the a-ZrO2–crystalline HfWC2 interface, interfacial oxygen 4.5 nm⁻² was studied in ML-r2SCAN (remark: a learned potential made the glass), where its unrelaxed Wad equals 3.73 J/m^2.

the a-ZrO2–crystalline HfZrN2 interface was studied in ML-r2SCAN (remark: a learned potential made the glass), where its unrelaxed Wad equals 2.41 J/m^2.

Within ML-r2SCAN, the a-SiO2–Ir3Pb interface (remark: a learned potential made the glass) is found to have an unrelaxed Wad of 0.13 J/m^2.

the a-HfSiO4–crystalline TiRu interface, interfacial oxygen 7 nm⁻² was studied in ML-r2SCAN (remark: a learned potential made the glass), where its unrelaxed Wad equals 2.27 J/m^2.